Approximate values from a learned model for possibly hypothetical materials:

Crystal; Symmetry; Theory; Remark; Estimated band gap [eV]
S8Se9; #166; ML-HSE06+D3; -; 2.01
La2W19O57; #2; ML-HSE06; -; 0.04
Y2O2Te; #139; ML-HSE06; -; 1.66
Al2AmSe4; #66; ML-HSE06; -; 2.24
HCrUSe4; #74; ML-HSE06; -; 1.18
CdH10C4Br3N11; #14; ML-DD-RSH-CAM; -; 6.18
BiGaSb2; #160; ML-GW (G0W0 from r²SCAN); -; 0.21
Rb2Cr2UO10; P-1; ML-HSE06; -; 3.89
TbMgCr5S10; #119; ML-HSE06 with spin-orbit coupling; 4f levels left out; 1.96
K3ScBi6S16; Pca21; ML-HSE06; -; 1.99
LiGaUCl6; #163; ML-HSE06; -; 2.65
C20H40IrV6O8; #2; ML-HSE06; -; 2.18
C18H12ClN2O2Fe; #2; ML-HSE06; -; 2.93
CsMn(SeO4)2; #12; ML-HSE06; -; 3.03
NiIrP4; Pna21; ML-HSE06; -; 0.00
P4Te6; #14; ML-GW (G0W0 from r²SCAN); -; 1.48